Crystal	Space group	Case	Method	Remark	Result
orthorhombic Dy2 Ir1 Ni2 Rh1 Zn17	Amm2, #38	(111) face	ML-r2SCAN+rVV10	-	work function 4.12 eV
amorphous Sn63Cu24Ga13 oxide	-	-	ML-r²SCAN	a learned potential made the glass	static dielectric constant 14.4
Sc3AlCoCu4Mo3	P4/mmm	-	ML-r²SCAN	-	formation energy -0.14 eV per atom
orthorhombic Ba3 S5 Si1	Pnma, #62	at 300 K	ML-r2SCAN+rVV10	-	isotopically pure lattice thermal conductivity 1.07 W/(m K)
triclinic Fe1 In2 Se6 Si1	P-1, #2	-	ML-r2SCAN+rVV10	-	formation energy -0.51 eV per atom
NbH2 on AlGaAs2(001)	-	-	ML-r2SCAN with HSE06 band edges	this method failed a lab check	electron barrier 0.83 eV
triclinic Ir1 Lu1 N2 Ru1	P-1, #2	-	ML-r²SCAN	-	predicted band gap 0.00 eV
rutile RuO2 (101)/cubic Cu3Au (111) junction	-	-	ML-r2SCAN+rVV10	this method failed a lab check	work of separation 1.81 J/m²
ZrSiS/single-layer GaSe junction	-	-	ML-r2SCAN+rVV10	-	unrelaxed work of separation 0.27 J/m²
Mo (110)/single-layer Bi2Se3 junction	-	-	ML-r2SCAN+rVV10	-	unrelaxed work of separation 4.78 J/m²
monoclinic Nb2 Ni1 Te6	C2/m, #12	-	ML-r2SCAN+rVV10	-	predicted band gap 0.00 eV
monoclinic Mn1 Nb1 O6 Sr2	C2/m, #12	-	ML-HSE	-	electronic permittivity 4.69